ML estimates (not calculations):

Calculations on Sr₁₃Cr₈Mo₃W₂O₃₉ [P-1] with ML-r2SCAN, quasi-harmonic to first order yield a mean linear thermal expansion coefficient at 300 K from r2SCAN of 8.2 ppm/°C.
With ML-r2SCAN+rVV10, we obtain for Er₅Sb₃ [P6₃/mcm] a plasma frequency of 2.79 eV.
With ML-r2SCAN+rVV10, we obtain for a-Ti₀.₃₈Y₀.₃₇La₀.₂₅O₁.₀₅N₀.₄₃ (remark: a learned potential made the glass) a formation energy per atom of -3.07 eV per atom.
With ML-r2SCAN with HSE06 band edges, we obtain for an Ir-on-S substitution in SrB₂S₄ [P2₁/c] (under the most favorable growth conditions for the defect) (remark: further charges may be stable) a ΔHf (EF = E_VBM + Eg/2) of 3.22 eV.
Calculations on Al₄Zn₃In₂Si₃As₁₂ [P-1] with ML-r2SCAN+rVV10 yield an average linear thermal expansivity at T = 300 K of 5.5 ppm/°C.
Calculations on W(110) on MgAl2O4(001) (spinel structure) with ML-r2SCAN+rVV10 (remark: this method failed a lab check) yield an interfacial cleavage energy of 0.97 J/m^2.
With ML-r²SCAN, we obtain for the (141) surface of Hf4MnTi4 [Immm] a work function Φ of 3.68 eV.
With ML-r²SCAN, we obtain for Zn₃Sb/HfO₂, with 4.5 interfacial O atoms per nm² (remark: a learned potential made the glass) an unrelaxed W_sep of 2.73 J/m^2.
Calculations on amorphous La19As25Se56 with ML-r2SCAN+rVV10 (remark: a learned potential made the glass) yield a formation energy per atom of -0.77 eV per atom.
Calculations on Rb₂Mo₂O₇ [P-1] with ML-GGA-PBEsol yield a heat of formation of -2.12 eV per atom.
With an ML model of a learned potential, we obtain for a-Si₀.₅₉Al₀.₃₂La₀.₀₉O₁.₃₁N₀.₃₃ a mass density (ρ) of 3.04 g/cm3.
With ML-r²SCAN, we obtain for Zr₂Re₇N₁₄ [Amm2] a heat of formation of -0.49 eV per atom.
With an ML model of the study of a defect (r2SCAN, against HSE06's band edges), we obtain for Pd on Sn's site in ZrSn7O16 [Immm] (remark: further charges may be stable) a ΔHf of the defect at EF = E_VBM + Eg/2 in its most favorable growth limit of 0.89 eV.
With ML-r²SCAN, we obtain for Zr₅Fe₄Co [P4/mmm] a plasma frequency of 3.51 eV.
With ML-r²SCAN, we obtain for Sc₅Si₃/Si (111), with segregated As an interface energy of 0.24 J/m^2.
Calculations on a Mg-on-In substitution in GaIn₂P₃ [Cc] with ML-HSE (remark: further charges may be stable) yield an ε(0/-) − Ev of 0.03 eV.
Calculations on CoCu₇W₆ [R-3m] with ML-r²SCAN yield a K0 of 235 GPa.
With ML-r2SCAN with hybrid band edges, we obtain for amorphous Al0.8Hf0.2S1.6 on monolayer MoSe2 (remark: a learned potential made the glass; this method failed a lab check) a conduction band discontinuity (barrier for electrons) of 1.13 eV.
With ML-HSE, we obtain for CsW₃Cl₉ [P3₂21] an estimated band-gap energy of 1.72 eV.
With ML-r²SCAN, we obtain for LiCrSe2 [R3m] a mh of 1.42 m0.
With ML-r2SCAN+rVV10 with HSE06 band edges, we obtain for Pt₃Sn (111)/Ga₂O₃ (100) (β-gallia type) a barrier height ΦBn of 1.05 eV.
Calculations on La₁₃Ru₂ [P-1] with ML-r²SCAN yield an estimated band-gap energy of 0.00 eV.
With ML-r2SCAN+rVV10 with HSE06 band edges, we obtain for ZrSe₂ monolayer on a Bi (01-12) electrode (remark: this method failed a lab check) a barrier height ΦBn of 0.24 eV.
With ML-r2SCAN+rVV10, we obtain for CdGa2Se2S2 [Cccm] (at 300 K) a κL (isotopically pure) of 4.3 W m-1 K-1.